Surrogate-model predictions

Q: What does ML-r²SCAN+rVV10 give for a TiAl(101)/corundum-type In<sub>2</sub>O<sub>3</sub>(01−12) stack (remark: this method failed a lab check: a work of adhesion's change between two substrates)?
A: The interface separation energy is 3.21 J/m2.

Q: What does ML-r²SCAN+rVV10 give for hexagonal Co(10-10) on top of Mg(10-10)?
A: The work of separation per unit area is 2.76 J/m2.

Task: estimate the ML-r²SCAN+rVV10 result for YPt<sub>2</sub>(111) on top of Ru(0001).
Answer: work of separation per unit area 4.13 J/m2

Q: What does ML-r²SCAN+rVV10 give for CaCN<sub>2</sub>(01-12) on top of BiOF(001)?
A: The work of separation per unit area is 0.78 J/m2.